Approximate values from a learned model for real and hypothetical materials (not simulated directly):

Crystal, Space group, Theory, Result
orthorhombic ZrPtSb2, No. 63, ML-r2SCAN meta-GGA, interband ε2 (5 eV) 10
orthorhombic V5Pd5Au2, No. 25, ML-r2SCAN meta-GGA, elastic constant (C12) 122 GPa
monoclinic N10H8CrO6, No. 15, ML-r2SCAN+rVV10, isochoric specific heat at 298 K 1.0 J/(g K)
Fe(ClO3)3, P63, ML-r2SCAN meta-GGA, largest harvesting figure 0.2 GPa